ML-r2SCAN+rVV10 gives amorphous Hf35Ti33Cu21Mo11 oxide (remark: a learned potential made the glass) a formation energy of -3.04 eV/atom. ML-r2SCAN+rVV10 predicts that a-Lu0.6Zr0.23Hf0.17O1.7 (remark: a learned potential made the glass) has a formation energy of -3.74 eV/atom. ML-r2SCAN+rVV10 gives a-Si0.4Ge0.31Ti0.29Ox (remark: a learned potential made the glass) a formation energy of -2.65 eV/atom. ML-r2SCAN+rVV10 predicts that a-Zr0.38Ti0.37Hf0.13P0.12O2.06 (remark: a learned potential made the glass) has a formation energy of -3.39 eV/atom.